Predictions of a model fitted to DFT (not simulated directly).

With ML-r²SCAN+rVV10 with HSE06 band edges, we obtain for monolayer PdS2 supported on TaN (100) (remark: this method failed a lab check) a Φ_Bn of 0.97 eV.

Calculations on the (100) surface of Hf2Ni2Y in P4/mbm with ML-DFT-r2SCAN yield a work function φ of 3.44 eV.

With ML-r²SCAN+rVV10, we obtain for H44C20Br2N6O5 in P222, #16 a G of 6.4 GPa.

Calculations on Pb2Ca6CF in P-1, #2 with ML-DFT-r2SCAN yield a predicted band gap of 0.00 eV.

Calculations on Zr3SiO8 in I-42m, #121 with ML-DFT-HSE06 yield an ε_inf of 4.33.

With ML-DFT-r2SCAN, we obtain for a single Ag ↔ Mg site swap in GaMg2AgS4 in I-42m, #121 (charge: 0) a formation energy of a close antisite pair of 0.52 eV.

With ML-DFT-r2SCAN, we obtain for Co46Ni17Zr15Ge22 metallic glass (remark: a learned potential made the glass) an energy of formation of -0.18 eV per atom.

With ML-DFT-r2SCAN, we obtain for WTaCsTe4 in Pbcm, #57 (temperature: 300) an isotope-pure κ_ph at T = 300 K, averaged over directions (BTE, r2SCAN) of 1.58 W/mK.